La₃ScZn₃TeS₈ (space group P1̄, #2) by ML-r²SCAN+rVV10 shifted to the HSE06 gap => n(0) 2.59
CAcN2Br (space group P21/m) by ML-r²SCAN+SOC => linear spin-splitting coefficient of the conduction band 0.0000 eV Å
Cu₃TaS₄ (copper tantalum sulfide) (space group P4̄3m, #215), N on the S site (N_{S}), under the most favorable growth conditions for the defect by ML-r²SCAN+rVV10 with HSE06 band edges (remark: further charges may be stable) => formation energy E_f of the defect with charge -1 for a Fermi level at the top of the valence band 3.80 eV
BaPbAl4O8 (space group Cc), at 300 K by ML-r²SCAN => heat-capacity-weighted anharmonic phonon linewidth as a percentage of frequency 2.46